Surrogate-model predictions

compound, theory, remark, ideal work of separation [J/m²]
I4/mcm Fe2B(001)/I4/mcm Nb5Si3(100) interface, ML-estimated r2SCAN+rVV10, -, 4.43
Pnnm PtGe2(101)/Fddd Sc2Se3(001) interface, ML-estimated r2SCAN+rVV10, this method failed a lab check: work of separation, 0.87
Pm-3m Ti3AlN(110) on P6/mmm TiB2(10-11), ML-estimated r2SCAN+rVV10, -, 4.55
P63mc CdSe(11-20)/Fm-3m Xe(110) interface, ML-estimated r2SCAN+rVV10, -, 0.16
Fm-3m Au(100)/Pm-3m HoTl(110) interface, ML-estimated r2SCAN+rVV10, -, 2.75
Cmce P(010)/Pnma SrCaSi(100) interface, ML-estimated r2SCAN+rVV10, -, 1.03
P42/mnm TiO2(100)/Fm-3m BaO(100) interface, ML-estimated r2SCAN+rVV10, -, 0.46
Cr(110)/MoN-terminated δ-MoN-type MoN(11−20), ML-estimated r2SCAN+rVV10, "this method has passed no lab check, and failed one on pairs that react", 4.02
P4/mmm K2PtCl4(111)/R-3m RbTmS2(10-11) interface, ML-estimated r2SCAN+rVV10, -, 0.55
I4/mcm SrS2(112)/I-42m Cu2HgSiTe4(110) interface, ML-estimated r2SCAN+rVV10, -, 0.83
Imma BaAg2(011) on P42/mnm MoO2(101), ML-estimated r2SCAN+rVV10, -, 1.55
P-6m2 WC(10-10)/R-3m Cs2O(0001) interface, ML-estimated r2SCAN+rVV10, this method failed a lab check: work of separation, 0.79
I4/mcm W5Si3(100)/I4/mcm V5Si3(100) interface, ML-estimated r2SCAN+rVV10, -, 5.9
Ce(111)/Ga2O3(0001) (corundum type), ML-estimated r2SCAN+rVV10, this method failed a lab check: a work of adhesion's change between two substrates, 2.48
P63/mmc VP(10-10) on P63/mmc AuSn(10-10), ML-estimated r2SCAN+rVV10, -, 1.33
Fm-3m NdSe(100)/P-4m2 InGaAs2(001) [zincblende (100)] interface, ML-estimated r2SCAN+rVV10, this method failed a lab check: work of separation, 1.35
Pnma NiGe(011)/P-3m1 SrMg2As2(10-11) interface, ML-estimated r2SCAN+rVV10, this method failed a lab check: work of separation, 1.1
Fd-3m MgRh2O4(110)/Pm-3m SrZrO3(110) interface, ML-estimated r2SCAN+rVV10, -, 2.99
I4/mcm Cr5B3(001)/Fm-3m Mg2Si(111) interface, ML-estimated r2SCAN+rVV10, this method failed a lab check: work of separation, 2.86
Be(0001)/rock salt-type KCl(110), ML-estimated r2SCAN+rVV10, this method failed a lab check: a work of adhesion's change between two substrates, 0.37
Pm-3m NiAl(110)/P63/mmc Hf3Al3C5(0001) interface, ML-estimated r2SCAN+rVV10, -, 3.1
Im-3m Nb(110)/P42/mnm CrO2(100) interface, ML-estimated r2SCAN+rVV10, -, 3.7
P213 PdGa(100) on I41md NbAs(103), ML-estimated r2SCAN+rVV10, -, 1.7
Fm-3m Ni(100)/F-43m GaAs(110) interface, ML-estimated r2SCAN+rVV10, this method failed a lab check: work of separation, 2.73
Im-3m Fe(110)/P-3m1 Pr2O2S(0001) interface, ML-estimated r2SCAN+rVV10, this method failed a lab check: work of separation, 1.52
Pm-3m Ti3AlN(110)/P63/mmc Cr2AlC(10-10) interface, ML-estimated r2SCAN+rVV10, -, 3.48
C2/m Ni3Sn4(20-1)/R-3m SmSI(0001) interface, ML-estimated r2SCAN+rVV10, this method failed a lab check: work of separation, 0.38
Os(0001)/Sc-terminated aluminium diboride-type ScB2(11−21), ML-estimated r2SCAN+rVV10, "this method has passed no lab check, and failed one on pairs that react", 3.08
Ru(0001) on Re-ended ReB2(0001) (rhenium diboride structure), ML-estimated r2SCAN+rVV10, "this method has passed no lab check, and failed one on pairs that react", 5.55
P-62m TaN(11-20)/P42/mnm RuO2(110) interface, ML-estimated r2SCAN+rVV10, -, 1.36
Pm-3m YB6(110)/Fm-3m Cu(110) interface, ML-estimated r2SCAN+rVV10, -, 2.71
P4/mbm Ta3B2(100) on I4/mmm WSi2(001), ML-estimated r2SCAN+rVV10, -, 4.84